Surrogate-model predictions

Q: What does estimated HSE06 give for a vacancy left by a missing O atom with Li occupying one Al site as its nearest neighbour in α-Al2O3?
A: The defect-pair binding energy for Li_Al(-2) + v_O(+2) → Li_Al–v_O(0) is 2.62 eV.

Task: estimate the ML-HSE06 result for As_i(+5) in HfO2 (space group P21/c) (monoclinic).
Answer: hopping barrier for long-range diffusion 2.92 eV